Within ML-r²SCAN+rVV10, non-crystalline Ti<sub>0.59</sub>Si<sub>0.29</sub>H<sub>0.08</sub>N<sub>0.04</sub> (2.060 g/cc) (remark: a learned potential made the glass) is found to have a Young's modulus of 144 GPa.
non-crystalline Hf<sub>0.74</sub>Ti<sub>0.14</sub>Nb<sub>0.12</sub>O<sub>2.06</sub> was studied in ML-r²SCAN+rVV10 (remark: a learned potential made the glass), where its Young's modulus equals 139 GPa.
Within ML-r²SCAN+rVV10, non-crystalline Sn<sub>0.58</sub>In<sub>0.36</sub>W<sub>0.06</sub>O<sub>1.88</sub> (remark: a learned potential made the glass) is found to have a Young's modulus of 115 GPa.
non-crystalline Hf<sub>0.48</sub>Mg<sub>0.22</sub>La<sub>0.19</sub>Ti<sub>0.11</sub>O<sub>1.69</sub> was studied in ML-r²SCAN+rVV10 (remark: a learned potential made the glass), where its Young's modulus equals 122 GPa.
non-crystalline La<sub>0.27</sub>Ge<sub>0.26</sub>Bi<sub>0.24</sub>Ti<sub>0.23</sub>O<sub>1.74</sub> was studied in ML-r²SCAN+rVV10 (remark: a learned potential made the glass), where its Young's modulus equals 72 GPa.
Within ML-r²SCAN+rVV10, non-crystalline Si-N (34 at.% N, balance Si, 2.250 g/cc) (remark: a learned potential made the glass) is found to have a Young's modulus of 129 GPa.
Within ML-r²SCAN+rVV10, amorphous W53Se47 (remark: a learned potential made the glass) is found to have a Young's modulus of 73 GPa.
non-crystalline Se<sub>0.92</sub>Nb<sub>0.04</sub>Te<sub>0.04</sub> was studied in ML-r²SCAN+rVV10 (remark: a learned potential made the glass), where its Young's modulus equals 12.6 GPa.
Within ML-r²SCAN+rVV10, non-crystalline S<sub>0.37</sub>Si<sub>0.29</sub>Ge<sub>0.2</sub>Te<sub>0.14</sub> (remark: a learned potential made the glass) is found to have a Young's modulus of 25.9 GPa.
Within ML-r²SCAN+rVV10, non-crystalline sodium silicon hafnium oxynitride (Na<sub>0.74</sub>Si<sub>0.16</sub>Hf<sub>0.1</sub>O<sub>0.12</sub>N<sub>0.513</sub>) (remark: a learned potential made the glass) is found to have a Young's modulus of 54 GPa.
amorphous Si48Se30S22 was studied in ML-r²SCAN+rVV10 (remark: a learned potential made the glass), where its Young's modulus equals 29.2 GPa.
Within ML-r²SCAN+rVV10, non-crystalline Ga<sub>0.3</sub>Te<sub>0.28</sub>Sb<sub>0.26</sub>Ge<sub>0.16</sub> (remark: a learned potential made the glass) is found to have a Young's modulus of 43.1 GPa.
Within ML-r²SCAN+rVV10, non-crystalline silicon-carbon-hydrogen (50 at.% Si, 7 at.% C and 43 at.% H, 2.091 g/cc) (remark: a learned potential made the glass) is found to have a Young's modulus of 79 GPa.
non-crystalline Sn<sub>0.36</sub>In<sub>0.3</sub>Ga<sub>0.23</sub>Hf<sub>0.11</sub>O<sub>1.73</sub> was studied in ML-r²SCAN+rVV10 (remark: a learned potential made the glass), where its Young's modulus equals 123 GPa.
a-Co<sub>0.86</sub>B<sub>0.11</sub>Nb<sub>0.03</sub> was studied in ML-r²SCAN (remark: a learned potential made the glass; the modulus is about 15% above a fully relaxed glass's), where its Young's modulus equals 164 GPa.
non-crystalline In<sub>0.65</sub>S<sub>0.27</sub>Ge<sub>0.08</sub> was studied in ML-r²SCAN+rVV10 (remark: a learned potential made the glass), where its Young's modulus equals 41.4 GPa.
non-crystalline boron-carbon-hydrogen (27 at.% B, 57 at.% C and 16 at.% H, 2.053 g/cc) was studied in ML-r²SCAN+rVV10 (remark: a learned potential made the glass), where its Young's modulus equals 206 GPa.
Within ML-r²SCAN+rVV10, non-crystalline silicon aluminum magnesium barium oxynitride (Si<sub>0.37</sub>Al<sub>0.32</sub>Mg<sub>0.19</sub>Ba<sub>0.12</sub>O<sub>0.612</sub>N<sub>0.612</sub>) (remark: a learned potential made the glass) is found to have a Young's modulus of 131 GPa.
amorphous Ba72B23Ge5 oxide was studied in ML-r²SCAN+rVV10 (remark: a learned potential made the glass), where its Young's modulus equals 39.7 GPa.
Within ML-r²SCAN+rVV10, amorphous Sn36Zn24In23W17 oxide (remark: a learned potential made the glass) is found to have a Young's modulus of 98 GPa.
Within ML-r²SCAN+rVV10, non-crystalline Se<sub>0.68</sub>Sb<sub>0.18</sub>Ge<sub>0.1</sub>Ag<sub>0.04</sub> (remark: a learned potential made the glass) is found to have a Young's modulus of 18.4 GPa.
Within ML-r²SCAN+rVV10, non-crystalline Te<sub>0.36</sub>Se<sub>0.31</sub>Ge<sub>0.17</sub>Ag<sub>0.16</sub> (remark: a learned potential made the glass) is found to have a Young's modulus of 26.1 GPa.
non-crystalline Te<sub>0.83</sub>Si<sub>0.17</sub>O<sub>x</sub> was studied in ML-r²SCAN+rVV10 (remark: a learned potential made the glass), where its Young's modulus equals 47.7 GPa.
Within ML-r²SCAN+rVV10, non-crystalline Te<sub>0.36</sub>As<sub>0.27</sub>Si<sub>0.23</sub>Ga<sub>0.14</sub> (remark: a learned potential made the glass) is found to have a Young's modulus of 31.1 GPa.